Estimates, from a fitted model

For each compound: ML-estimated band gap [eV]; ML-estimated Debye temperature [K]; ML-estimated elastic modulus E [GPa]; ML-estimated room-temperature thermal conductivity [W m⁻¹ K⁻¹]
AgNbS4Zn = 1.55 252 63 1.05
KO2Sb = 2.88 243 39.6 2.01
SmAl0.05In0.95O3 = 4.25 419 172 3.84
CFeINO = 2.78 201 32.4 2.89
GaCoO3 = 2.10 573 268 9.2
cubic In0.24Ga0.76P (F-43m) = 2.21 399 120 22.1
Lu0.2Sc0.8N = 1.26 713 383 10.6
Ca3MoO9W2 = 0.65 468 199 4.09
Pb3AsO4F3 = 4.04 202 49.1 0.88
SnTe1.43Se0.57 = 0.53 158 38.2 1.19
CsEuI3 = 2.67 110 17.2 0.66
AgNbS7Se2 = 1.57 207 31.5 1.29
BaBiBrO2 = 3.48 187 49.5 1.14
orthorhombic SbOI (antimonyl iodide) (Pnma) = 2.32 157 35.3 1.48
Fe4GeI2O7Sn = 2.02 295 74 2.11
Ca2HgN2 = 1.42 329 106 4.90
AgO7TaZr2 = 3.52 414 184 1.75
P-3m1 La1.99Ba0.01O2S = 4.56 362 136 6.0
Br2O5Sr3Y2 = 5.11 326 95 2.17
Cs2NbNa0.7Cu0.3Se4 = 2.12 138 20.8 0.52
CsInSe1.81O0.19 = 2.45 139 24.1 0.52
Ag2Se4SiSr = 1.60 183 41.4 0.499
Ca2N8NbP3 = 3.22 590 182 5.4
cubic Sn0.99In0.02Ga0.016Al0.004Te (Fm-3m) = 0.24 195 57 2.66
SrBa2Sb2 = 1.38 164 36.3 1.36
La1.97Nd0.03O3 = 5.41 345 118 2.81
Ba2CrO6Re = 0.28 421 202 3.62
Ag3CrTe3 = 0.43 140 34.3 0.380
Ba2MgS6W = 1.64 268 74 1.01
rhombohedral Gd4O9Sr3 (R3) = 5.15 361 137 1.80
Cr5Te8Tl = 0.18 189 58 1.21
GeS0.95O0.05 = 1.64 269 51 1.65